The bismuth–antimony anti-site defect pair in AuSbBi2 [I-42d] (charge: 0) was studied in ML-r2SCAN+rVV10, where its energy cost of swapping two nearby atoms equals -0.02 eV.
Li3CaZrTa3W4O24 [P2] was studied in ML-r2SCAN, where its heat of formation equals -2.79 eV per atom.
Within ML-r2SCAN, BaLa2Be3Cu4Au2 [R-3m] is found to have a shear modulus of elasticity of 20.1 GPa.
Within ML-r2SCAN, GaAl3P4 [Pmn21] is found to have an estimated E_gap of 2.06 eV.